# Surrogate-model predictions for possibly hypothetical materials

Compound, Space group, System, Theory, Result
In2Zn2S5, R3m, -, ML-r2SCAN+rVV10, r2SCAN-BTE orientationally averaged lattice thermal conductivity at 300 K in the isotopically pure limit 4 W/mK
BiVO4, C2/c, at 300 kelvin, ML-r²SCAN, phonon thermal conductivity of the isotopically pure crystal 1.8 W/mK
Zr6Li6HCl18, P-1, at 300 kelvin, ML-r²SCAN, phonon thermal conductivity of the isotopically pure crystal 1.2 W/mK
SnDy2CdAs4, I-42m, at 300 kelvin, ML-r2SCAN+rVV10, phonon thermal conductivity of the isotopically pure crystal 2.6 W/mK
SeMg3GeN4, Cm, at 300 kelvin, ML-r²SCAN, phonon thermal conductivity of the isotopically pure crystal 22 W/mK
Mg2CaAs2, P-3m1, -, ML-r²SCAN, r2SCAN-BTE orientationally averaged lattice thermal conductivity at 300 K in the isotopically pure limit 7 W/mK
MgSiO3, Cmcm, temperature: 300, ML-r²SCAN, r2SCAN-BTE orientationally averaged lattice thermal conductivity at 300 K in the isotopically pure limit 17 W/mK
NAs3Te4, P63mc, at 300 K, ML-r2SCAN+rVV10, phonon thermal conductivity of the isotopically pure crystal 1.7 W/mK
UGd2O6, P2_12_12_1, at 300 kelvin, ML-r²SCAN, phonon thermal conductivity of the isotopically pure crystal 3.2 W/mK
AgNaSe, Pnma, -, ML-r2SCAN+rVV10, r2SCAN-BTE orientationally averaged lattice thermal conductivity at 300 K in the isotopically pure limit 0.6 W/mK
Li2Rb3O4, Cmcm, at 300 kelvin, ML-r²SCAN, phonon thermal conductivity of the isotopically pure crystal 1.3 W/mK
In3MgTe3AsSe, C2, temperature: 300, ML-r2SCAN+rVV10, r2SCAN-BTE orientationally averaged lattice thermal conductivity at 300 K in the isotopically pure limit 4 W/mK
AlK3Te3, P2_1/c, -, ML-r²SCAN, r2SCAN-BTE orientationally averaged lattice thermal conductivity at 300 K in the isotopically pure limit 0.4 W/mK
Cu3In3Hf3La2S16, C2/m, at 300 kelvin, ML-r²SCAN, phonon thermal conductivity of the isotopically pure crystal 1.5 W/mK
PaNaAs2, R-3m, at 300 kelvin, ML-r2SCAN+rVV10, phonon thermal conductivity of the isotopically pure crystal 5 W/mK
BiScBa3Sb2, C2/m, at 300 kelvin, ML-r2SCAN+rVV10, phonon thermal conductivity of the isotopically pure crystal 0.9 W/mK